Estimates, from a fitted model

# ML-estimated Debye temperature θ_D [kelvin]; ML-estimated total thermal conductivity [W/(m K)]
Nb₂.₉₉Al₁.₀₁ (space group Pm-3n) 278, 12.6
Zr₃As₄ 338, 3.50
LiSeSn (space group F-43m) 209, 11.8
SrInFeAs₂ 230, 2.03
TaCu₀.₀₅Mn₁.₉₅ 374, 7.5
TiNbVB 539, 36.0
Eu₁₁Ga₁₀ 206, 2.79
ScPd₂In (space group Fm-3m) 269, 25.1